{"formula": "InAc4Te3", "sg": "Pm-3m, cubic", "xc": "ML-r²SCAN+rVV10", "predicted band gap [eV]": 0.00}
{"formula": "Al6CuLa", "sg": "P4/mmm, tetragonal", "xc": "ML-r2SCAN", "predicted band gap [eV]": 0.00}
{"formula": "ZrSbHg6", "sg": "P31m, trigonal", "xc": "ML-r²SCAN+rVV10", "predicted band gap [eV]": 0.00}
{"formula": "AlCuPt2", "sg": "I4/mmm, tetragonal", "xc": "ML-r²SCAN+rVV10", "predicted band gap [eV]": 0.00}
{"formula": "CrMg3N4", "sg": "Pmn21, orthorhombic", "xc": "ML-r2SCAN", "predicted band gap [eV]": 2.15}
{"formula": "IrMgZn3O6", "sg": "R-3c, rhombohedral", "xc": "ML-r2SCAN", "predicted band gap [eV]": 0.00}
{"formula": "CdCa3S4", "sg": "C2/c, monoclinic", "xc": "ML-rev-vdW-DF2", "predicted band gap [eV]": 2.30}
{"formula": "CaInIrO6", "sg": "P-31c", "xc": "ML-r2SCAN", "predicted band gap [eV]": 0.00}